{"formula": "amorphous Bi0.6Si0.4O1.7 on InGaSb2", "xc": "ML-r2SCAN with hybrid band edges", "remark": "a learned potential made the glass; this method failed a lab check", "conduction band discontinuity ΔEc (positive if higher in the insulator) [eV]": 1.88}
{"formula": "amorphous PNdO3 on monolayer MoSe2", "xc": "ML-r2SCAN with hybrid band edges", "remark": "a learned potential made the glass; this method failed a lab check; 4f levels left out", "conduction band discontinuity ΔEc (positive if higher in the insulator) [eV]": 3.09}
{"formula": "a-Ta0.9Lu0.1O2.4/Si interface", "xc": "ML-r2SCAN with hybrid band edges", "remark": "a learned potential made the glass; this method failed a lab check", "conduction band discontinuity ΔEc (positive if higher in the insulator) [eV]": 0.68}
{"formula": "amorphous Ti0.9La0.1O1.95 on monolayer MoS2", "xc": "ML-r2SCAN with hybrid band edges", "remark": "a learned potential made the glass; this method failed a lab check", "conduction band discontinuity ΔEc (positive if higher in the insulator) [eV]": 0.71}
{"formula": "a-Ti0.7Si0.3O2/SiGe interface", "xc": "ML-r2SCAN with hybrid band edges", "remark": "a learned potential made the glass; this method failed a lab check", "conduction band discontinuity ΔEc (positive if higher in the insulator) [eV]": 0.92}
{"formula": "a-Pr0.7In0.3O1.09N0.27/GaN interface", "xc": "ML-r2SCAN with hybrid band edges", "remark": "a learned potential made the glass; this method failed a lab check; 4f levels left out", "conduction band discontinuity ΔEc (positive if higher in the insulator) [eV]": 0.14}
{"formula": "amorphous Zr0.6Pr0.4O1.8 on 4H-SiC", "xc": "ML-r2SCAN with hybrid band edges", "remark": "a learned potential made the glass; this method failed a lab check; 4f levels left out", "conduction band discontinuity ΔEc (positive if higher in the insulator) [eV]": 0.28}
{"formula": "a-Hf0.7La0.3O1.13N0.48/4H-SiC interface", "xc": "ML-r2SCAN with hybrid band edges", "remark": "a learned potential made the glass; this method failed a lab check", "conduction band discontinuity ΔEc (positive if higher in the insulator) [eV]": 0.15}
{"formula": "a-Al0.9Hf0.1O2/1L-MoTe2 interface", "xc": "ML-r2SCAN with hybrid band edges", "remark": "a learned potential made the glass; this method failed a lab check", "conduction band discontinuity ΔEc (positive if higher in the insulator) [eV]": 1.54}
{"formula": "amorphous Ti0.8Zr0.2O2 on monolayer MoSe2", "xc": "ML-r2SCAN with hybrid band edges", "remark": "a learned potential made the glass; this method failed a lab check", "conduction band discontinuity ΔEc (positive if higher in the insulator) [eV]": 0.18}
{"formula": "a-Zr0.9Si0.1O1.71N0.19/4H-SiC interface", "xc": "ML-r2SCAN with hybrid band edges", "remark": "a learned potential made the glass; this method failed a lab check", "conduction band discontinuity ΔEc (positive if higher in the insulator) [eV]": 0.26}
{"formula": "a-Sn0.9Sm0.1O1.95/4H-SiC interface", "xc": "ML-r2SCAN with hybrid band edges", "remark": "a learned potential made the glass; this method failed a lab check; 4f levels left out", "conduction band discontinuity ΔEc (positive if higher in the insulator) [eV]": -1.85}